Machine-learning estimates, not calculations

{"formula": "orthorhombic BaTiO3 (010)/hexagonal Si3N4 (10-10)", "xc": "ML-r2SCAN+rVV10", "work of separation (WoS) [J m-2]": 1.7}
{"formula": "Pnma GdScO3(100) on P4mm BaTiO3(110)", "xc": "ML-r2SCAN+rVV10", "work of separation (WoS) [J m-2]": 2.7}